Machine-learning estimates, not calculations

estimated DFT-HSE06 gives Ta on Hf's site next to Te on O's site in monoclinic HfO2 [P21/c] (remark: shallow levels aren't counted) a (+3/+5) level relative to the valence band maximum of 1.08 eV.